{"compound": "a-Si–Y–O–N (33.5 at.% Si, 4.6 at.% Y, 38.4 at.% O and 23.6 at.% N)", "method": "ML-hybrid DFT (HSE06)", "remark": "a learned potential made the glass", "estimated band gap Eg including band-tail states [eV]": 4.49}
{"compound": "a-Mg–Ta–Ge–O (12.4 at.% Mg, 11.7 at.% Ta, 11.4 at.% Ge and 64.5 at.% O)", "method": "ML-hybrid DFT (HSE06)", "remark": "a learned potential made the glass", "estimated band gap Eg including band-tail states [eV]": 4.88}